Surrogate-model predictions

According to surrogate r²SCAN+rVV10, Fm-3m Mg2Sn(111) with a Fm-3m Rb2TeCl6(111) overlayer has a work of separation W_sep of 0.6 J/m².

According to surrogate r²SCAN+rVV10, I4/mmm MoSi2(001) on Cmcm CaTi2O4(001) has a work of separation W_sep of 2 J/m².

According to surrogate r²SCAN+rVV10, Pbca PdSe2(001) with a Fm-3m KH(100) overlayer has a work of separation W_sep of 0.5 J/m².

According to surrogate r²SCAN+rVV10, P63/mmc Sc2O2S(0001) on P63/mmc MoTe2(0001) has a work of separation W_sep of 0.4 J/m².

At the surrogate r²SCAN+rVV10 level, P2_1/m ZrSe3(001) with a P-3m1 Ba3MgNb2O9(01-11) overlayer shows a work of separation W_sep of 0.5 J/m².

According to surrogate r²SCAN+rVV10, I4mm Pb2ZrTiO6(110) [perovskite (100)] with a Pa-3 PtP2(100) overlayer has a work of separation W_sep of 1.3 J/m².

According to surrogate r²SCAN+rVV10, Fm-3m YH2(110) with a Pm-3m NiAl(110) overlayer has a work of separation W_sep of 1.9 J/m².

According to surrogate r²SCAN+rVV10, Pm-3m MgPd(111) with a Pm-3m NdB6(111) overlayer has a work of separation W_sep of 2 J/m².

At the surrogate r²SCAN+rVV10 level, C2/m Ni3Sn4(20-1) with a P6_3/m Nb3Se4(10-10) overlayer shows a work of separation W_sep of 1.4 J/m².

According to surrogate r²SCAN+rVV10, R-3m Ca2AsI(0001) with a P6_3/mmc V2AlC(0001) overlayer (remark: this method failed a lab check: work of separation) has a work of separation W_sep of 0.9 J/m².

According to surrogate r²SCAN+rVV10, Fd-3m LaPt2(111) with a P-62m Pd2Ge(11-21) overlayer has a work of separation W_sep of 2.9 J/m².

At the surrogate r²SCAN+rVV10 level, P4/mmm NbIr(101) with a P4_2/mnm TaO2(100) overlayer shows a work of separation W_sep of 3.4 J/m².

At the surrogate r²SCAN+rVV10 level, Pca2_1 HfO2(100) with a Fd-3m ZnAl2S4(100) overlayer shows a work of separation W_sep of 1.2 J/m².

According to surrogate r²SCAN+rVV10, Pmn2_1 Te2SO7(010) with an I4/mmm ZrAl3(001) overlayer (remark: this method failed a lab check: work of separation) has a work of separation W_sep of 0.7 J/m².

According to surrogate r²SCAN+rVV10, P6/mmm LaGa2(0001) with a P6/mmm AlB2(0001) overlayer has a work of separation W_sep of 3.2 J/m².

At the surrogate r²SCAN+rVV10 level, P6222 NbGe2(10-11) on Pnma SrCaGe(001) (remark: this method failed a lab check: work of separation) shows a work of separation W_sep of 1.7 J/m².

According to surrogate r²SCAN+rVV10, P6_3/mmc MoSe2(0001) with a Pm-3n V3Si(110) overlayer (remark: this method failed a lab check: work of separation) has a work of separation W_sep of 1.5 J/m².

According to surrogate r²SCAN+rVV10, Cmm2 V2MoO8(010) with a C2/m Nb6C5(021) overlayer (remark: this method failed a lab check: work of separation) has a work of separation W_sep of 2.6 J/m².

At the surrogate r²SCAN+rVV10 level, P2_1/c TaON(100) with a Pnma NaMgF3(010) overlayer shows a work of separation W_sep of 1.9 J/m².

According to surrogate r²SCAN+rVV10, Fm-3m Ir2P(110) on Pm-3m TiTc(110) has a work of separation W_sep of 4.9 J/m².

At the surrogate r²SCAN+rVV10 level, Fm-3m Li2O(111) with an I-4 Zr3Te(110) overlayer (remark: this method failed a lab check: work of separation) shows a work of separation W_sep of 1.4 J/m².

At the surrogate r²SCAN+rVV10 level, R-3m RbSmSe2(10-14) on Fm-3m SnTe(100) shows a work of separation W_sep of 0.6 J/m².

According to surrogate r²SCAN+rVV10, a Sc(0001)/orthorhombic perovskite-structured YAlO3(001) stack (remark: this method failed a lab check: a work of adhesion's change between two substrates) has a work of separation W_sep of 2.5 J/m².

According to surrogate r²SCAN+rVV10, Fd-3m Fe3O4(100) with a C2/m Ni3Sn4(001) overlayer has a work of separation W_sep of 1.6 J/m².